Surrogate-model predictions

Crystal, Space group, Case, Method, Remark, Result
polar orthorhombic HfO2, Pca2_1, "nitrogen interstitial migration, triply positive", ML-predicted HSE, -, migration barrier 0.99 eV
Si, -, Al_{Si}–Ga_{Si} pair, ML-predicted HSE, shallow levels aren't counted, transition level above valence band (-1/-2) 0.85 eV